Surrogate-model predictions

compound  space group  system  method  migration barrier [eV]
La₂O₃  P-3m1, no. 164  diffusion of oxygen-site arsenic via oxygen vacancies, hexagonal, q = -1  ML-predicted DFT-r2SCAN  2.95
BeO  P6₃mc, no. 186  sulfur diffusing interstitially, wurtzite, q = +2  surrogate DFT-r2SCAN  1.87
GeO2  P42/mnm  Ca migration by the vacancy mechanism, rutile, on Ge's site, paired with a vacancy of Ge, charge -6  surrogate DFT-r2SCAN  2.5
InP  -  diffusion of indium-site potassium via indium vacancies, q = -5  ML-DFT-r2SCAN  2.14
LiTaO₃  R3c, no. 161  diffusion of oxygen-site arsenic via oxygen vacancies, rhombohedral, q = -1  ML-predicted DFT-r2SCAN  3.58
ZrO₂  P2₁/c, no. 14  iron diffusing interstitially, monoclinic, q = +1  ML-predicted DFT-r2SCAN  2.73
TiO₂  I4₁/amd, no. 141  fluorine diffusing interstitially, anatase, q = -1  surrogate DFT-r2SCAN  0.55
In2O3  Ia-3  Se migration by the interstitial mechanism, bixbyite, charge +6  ML-DFT-r2SCAN  1.97
ZnSe  F-43m  Bi migration by the interstitial mechanism, zinc-blende, charge +1  ML-predicted DFT-HSE06  0.89
AlAs  F-43m  N migration by the interstitial mechanism, zinc-blende, charge +1  ML-predicted DFT-r2SCAN  1.71
Y₃Al₅O₁₂  Ia-3d, no. 230  tantalum diffusing interstitially, garnet, q = +3  ML-estimated DFT-HSE06  1.5
Cu₂O  Pn-3m, no. 224  tellurium diffusing interstitially, cuprite, q = 0  ML-estimated DFT-r2SCAN  0.39
YF₃  Pnma, no. 62  beryllium diffusing interstitially, orthorhombic, q = +2  ML-estimated DFT-r2SCAN  0.86
Al₂O₃  R-3c, no. 167  arsenic diffusing interstitially, corundum, q = 0  surrogate DFT-r2SCAN  1.58
SiC  F-43m, no. 216  cobalt diffusing interstitially, 3C, q = +3  ML-DFT-r2SCAN  3.42
TiN  Fm-3m  Cd migration by the vacancy mechanism, rock-salt, on Ti's site, paired with a vacancy of Ti  ML-DFT-r2SCAN  3.46
GaN  -  diffusion of gallium-site tantalum via gallium vacancies, q = -2  estimated DFT-HSE06  2.55
AlN  P63mc  Fe migration by the interstitial mechanism, wurtzite, charge +3  estimated DFT-r2SCAN  2.1
SrTiO₃  I4/mcm, no. 140  molybdenum diffusing interstitially, tetragonal, q = +4  estimated DFT-r2SCAN  2.2
ZrSiO₄  I4₁/amd, no. 141  copper diffusing interstitially, zircon-type, q = 0  surrogate DFT-r2SCAN  0.12
HfSiO₄  I4₁/amd, no. 141  carbon diffusing interstitially, zircon-type, q = +2  ML-DFT-r2SCAN  1.67
CoSi₂  Fm-3m, no. 225  diffusion of cobalt-site boron via cobalt vacancies, fluorite-type  ML-DFT-r2SCAN  2.51
Ge  -  diffusion of germanium-site gallium via germanium vacancies, q = -1  ML-estimated DFT-r2SCAN  0.86
ZnS  F-43m, no. 216  palladium diffusing interstitially, zinc-blende, q = 0  ML-estimated DFT-HSE06  0.6
GaP  -  niobium diffusing interstitially, q = +2  surrogate DFT-r2SCAN  1.83
MgO  Fm-3m  Se migration by the interstitial mechanism, rock-salt, charge 0  ML-estimated DFT-HSE06  1.11
Si  -  diffusion of silicon-site cadmium via silicon vacancies, q = +2  ML-estimated DFT-r2SCAN  1.72
CdTe  -  vanadium diffusing interstitially, q = +3  ML-DFT-HSE06  1.1
Si₃N₄  P6₃/m, no. 176  beryllium diffusing interstitially, β-phase, q = 0  ML-predicted DFT-HSE06  0.68
BN  F-43m, no. 216  diffusion of boron-site lithium via boron vacancies, zinc-blende, q = -5  ML-predicted DFT-HSE06  3.12
Ta  Im-3m  Na migration by the vacancy mechanism, bcc, on Ta's site, paired with a vacancy of Ta  estimated DFT-r2SCAN  1.12
C  Fd-3m, no. 227  platinum diffusing interstitially, diamond-cubic, q = +2  surrogate DFT-r2SCAN  4.21